Estimates for ideal, clean interfaces

interface between Ni (111) and B-ended MoB2 (0001) | surrogate r²SCAN+rVV10 (remark: this method has passed no lab check, and failed one on pairs that react) | work of separation: 4.5 J/m²
P6422 TaSi2(0001) on Fm-3m LaS(100) | surrogate r²SCAN+rVV10 | work of separation: 2.1 J/m²
Cu2GeTe3 (121) deposited on SrAg5 (0001) | surrogate r²SCAN+rVV10 | work of separation: 1.4 J/m²
interface between Pd (111) and Ti-ended Ti2SC (0001) | surrogate r²SCAN+rVV10 (remark: this method has passed no lab check, and failed one on pairs that react) | work of separation: 5.5 J/m²
interface between Al (001) and MoB2 (01−12) | surrogate r²SCAN+rVV10 (remark: this method has passed no lab check, and failed one on pairs that react) | work of separation: 3.3 J/m²
Ca (110) deposited on MgAl2O4 (110) | surrogate r²SCAN+rVV10 (remark: this method failed a lab check: work of separation) | work of separation: 1.6 J/m²
Pm-3m SrTl(100) on F-43m AlP(100) | surrogate r²SCAN+rVV10 (remark: this method failed a lab check: work of separation) | work of separation: 2.2 J/m²
Ag (111) deposited on TaAs2 (10-1) | surrogate r²SCAN+rVV10 | work of separation: 1.4 J/m²
BaCl2 (001) deposited on RbDyO2 (10-14) | surrogate r²SCAN+rVV10 | work of separation: 0.6 J/m²
LaCrO3 (001) deposited on Co3O4 (110) | surrogate r²SCAN+rVV10 | work of separation: 2.5 J/m²
Sm (0001) deposited on ZnSiO3 (100) | surrogate r²SCAN+rVV10 (remark: this method failed a lab check: work of separation) | work of separation: 2.6 J/m²
Sr2Ru3O10 (100) deposited on body-centered cubic W (110) | surrogate r²SCAN+rVV10 | work of separation: 3.2 J/m²